ML estimates for possibly hypothetical materials.

NbVBr8 (space group I-4c2, tetragonal) / ML-hybrid DFT (HSE06) / electronic permittivity: 4.31
La2TcO5 (space group I4/m) / ML-r2SCANh / electronic permittivity: 5.11